Estimates for ideal, clean interfaces

Calculations on Ca(111)/N-ended tungsten carbide-structured TaN(0001) with estimated r2SCAN+rVV10 (remark: this method has passed no lab check, and failed one on pairs that react) yield a work of separation of 4.53 J/m².

With estimated r2SCAN+rVV10, we obtain for C(100) (Fd-3m) covered by KF(100) (Fm-3m) a work of separation of 0.29 J/m².

With estimated r2SCAN+rVV10, we obtain for Co3O4(110) (Fd-3m) covered by BAs(110) (F-43m) a work of separation of 2.01 J/m².

Calculations on PbF2(111) (Fm-3m) covered by PdF4(100) (Fdd2) with estimated r2SCAN+rVV10 yield a work of separation of 1.44 J/m².

Calculations on YB2(10-10) (P6/mmm) covered by Co2B(101) (I4/mcm) with estimated r2SCAN+rVV10 yield a work of separation of 5.71 J/m².

Calculations on Pm-3m HfIr3(111) on Cmcm LaRh(010) with estimated r2SCAN+rVV10 yield a work of separation of 3 J/m².

Calculations on Fe(100) (Im-3m) covered by HfTe2(0001) (P-3m1) with estimated r2SCAN+rVV10 yield a work of separation of 1.05 J/m².

Calculations on ZnF2(110) (P42/mnm) covered by Mo(110) (Im-3m) with estimated r2SCAN+rVV10 (remark: this method failed a lab check: work of separation) yield a work of separation of 1.2 J/m².

With estimated r2SCAN+rVV10, we obtain for Pm-3m SrTiO3(100) on Fm-3m Li2O(111) a work of separation of 1.7 J/m².

Calculations on Cmcm LaRh(010) on Pmc21 AlInN2(100) [wurtzite (11-20)] with estimated r2SCAN+rVV10 (remark: this method failed a lab check: work of separation) yield a work of separation of 2.41 J/m².

Calculations on NaNO3(0001) (R-3c) covered by YNi2(111) (Fd-3m) with estimated r2SCAN+rVV10 (remark: this method failed a lab check: work of separation) yield a work of separation of 4.13 J/m².

With estimated r2SCAN+rVV10, we obtain for P4/mmm Ba2Nb5O9(001) on Fddd SrN6(001) (remark: this method failed a lab check: work of separation) a work of separation of 1.05 J/m².

With estimated r2SCAN+rVV10, we obtain for Ca3VN3(100) (Cmcm) covered by LaNi2(100) (Fd-3m) (remark: this method failed a lab check: work of separation) a work of separation of 1.53 J/m².

Calculations on Al(001)/YTaO4(010) with estimated r2SCAN+rVV10 (remark: this method failed a lab check: a work of adhesion's change between two substrates) yield a work of separation of 0.67 J/m².

With estimated r2SCAN+rVV10, we obtain for P6/mmm TaB2(10-11) on P42/mnm GeO2(100) (remark: this method failed a lab check: work of separation) a work of separation of 1.03 J/m².

Calculations on Fe(110) on TaSi2(0001) (C40 structure) with estimated r2SCAN+rVV10 (remark: this method has passed no lab check, and failed one on pairs that react) yield a work of separation of 4.79 J/m².

With estimated r2SCAN+rVV10, we obtain for TiSi2(010) (Cmcm) covered by LaCuO3(01-12) (R-3c) a work of separation of 5.71 J/m².

With estimated r2SCAN+rVV10, we obtain for Rb2O(110) (Fm-3m) covered by LaPt2(110) (Fd-3m) (remark: this method failed a lab check: work of separation) a work of separation of 1.49 J/m².

Calculations on MgTe2(110) (Pa-3) covered by Zr5Te6(11-20) (P-3m1) with estimated r2SCAN+rVV10 (remark: this method failed a lab check: work of separation) yield a work of separation of 1.4 J/m².

Calculations on Al(001)/S-ended Ti2SC(0001) with estimated r2SCAN+rVV10 (remark: this method has passed no lab check, and failed one on pairs that react) yield a work of separation of 1.72 J/m².

Calculations on CuPd(110)/Nb2C(0001) with estimated r2SCAN+rVV10 (remark: this method has passed no lab check, and failed one on pairs that react) yield a work of separation of 4.65 J/m².

With estimated r2SCAN+rVV10, we obtain for Pnma TiSi(210) on I4/mmm Ba2HfS4(001) (remark: this method failed a lab check: work of separation) a work of separation of 1.17 J/m².

With estimated r2SCAN+rVV10, we obtain for P-3m1 ZrTe2(0001) on P63/mmc Tb(0001) a work of separation of 1.91 J/m².

With estimated r2SCAN+rVV10, we obtain for Ca3VN3(001) (Cmcm) covered by Co(111) (Fm-3m) (remark: this method failed a lab check: work of separation) a work of separation of 1.92 J/m².